| compound | space group | method | remark | result |
|---|---|---|---|---|
| plutonium tetraboride | P4/mbm | ML-r²SCAN | - | direction-averaged coefficient of linear thermal expansion (CLTE) at 300 K 6 10⁻⁶/K |
| LaLi(SO₄)₂ | P-3m1 | ML-r²SCAN | - | shear modulus 24 GPa |
| P4/mmm BaNb7O9(001) on P-62m Pd2Ge(10-10) | - | ML-r²SCAN+rVV10 | this method failed a lab check | W_sep 1.5 J m⁻² |
| Ba₃YTi₃Cu₂O₁₄ | P-6 | ML-r²SCAN | - | bulk modulus 127 GPa |